Throughout this document, values are a machine-learned model's estimates of what the named functional would produce, not calculations or measurements. Some random noise has been added.

Density functional theory with estimated HSE06 puts the binding energy for a pair of adjacent defects in MoS2 monolayer comprising the Ta adatom and the S vacancy (remark: all defects neutral) at about 2.2 eV.
When the vacancy-copper pair (V_Si–Cu_Si) in 4H-carborundum is treated with estimated HSE06, the binding energy Eb (neutral defects, energy released on pairing) is about 0.43 eV.
The value we adopt for the estimated HSE06 E$_{b}$ (positive means attraction) for neutral defects of a vanadium interstitial complexed with a substitutional yttrium impurity at the silicon site in 3C-CSi is about 2.27 eV.
For an adsorbed Mo atom adjacent to an added Cr atom on top of the layer in MoSe2 monolayer (remark: all defects neutral), estimated HSE06 gives the pairwise binding energy as 1.66 eV.
Estimated HSE06 puts the binding energy E_b for neutral pair from neutral constituents (positive if bound) for a vacancy of Sr next to interstitial Sc in tetragonal SrTiO3 (I4/mcm) at about 7.5 eV.
Next is Ag on Be's site next to Sb on O's site in wurtzite BeO (P63mc), where estimated HSE06 puts the binding energy (positive if they attract) (between neutral defects) at 2.14 eV.
Checked the estimated HSE06 binding energy (positive if they attract) (between neutral defects) for the zinc-aluminum pair (Zn_i–Al_i) in tungstenite (tungsten(IV) sulfide) (P63/mmc) and got about 0.8 eV.
The estimated HSE06 value of the Eb (isolated defects minus complex) for neutral defects for a complex of a hydrogen dopant on an oxygen site and a vanadium dopant on a titanium site in anatase (TiO2) is 1.8 eV.
For Si on O's site next to Te on O's site in rutile GeO2 (P42/mnm), the estimated HSE06 complex binding energy (neutral pair from neutral constituents, isolated defects minus complex) is about -1.09 eV.
Question: For Ga on Al's site next to interstitial Cr in zinc-blende AlAs (F-43m), what is the binding energy (isolated defects minus complex) for neutral defects in estimated HSE06? Answer: 0.56 eV.
In this work, the E_bind (energy cost of separating the pair) for neutral pair from neutral constituents for the boron interstitial adjacent to an iron-for-tungsten substitution in 2H-tungsten disulfide at the estimated HSE06 level is 2.99 eV.
If estimated HSE06 is used for Br on C's site next to Ti on Si's site in 4H-SiC (P63mc), the resulting binding energy E_b (positive if bound) for neutral pair from neutral constituents is 1.1 eV.
For Se_O-Bi_Si in hafnium(IV) silicate (I4_1/amd), we find the estimated HSE06 binding energy of the complex for neutral pair from neutral constituents (positive if bound) to be 1.0 eV.
Method: estimated HSE06; property: pair binding energy (neutral defects, positive if bound); structure: Cd_C–Pd_i in cubic diamond (carbon); value: 3.8 eV.
Going by estimated HSE06, the binding energy (neutral pair from neutral constituents, isolated defects minus complex) for a Ti_i-Zr_B pair in h-BN (#194) should be 1.6 eV.
In the estimated HSE06 description of a vacancy of Zr next to Be on Zr's site in monoclinic ZrO2 (P21/c), the binding energy (neutral defects, positive if bound) is about -0.19 eV.
